According to ML-DFT (r2SCAN), Au3Rh2Y4 [C2/m] has a square root of the mean-square Fermi velocity of 4.46 ×10⁵ m/s. According to ML-DFT (r2SCAN), CuNiPd [I4mm] has a square root of the mean-square Fermi velocity of 4.60 ×10⁵ m/s.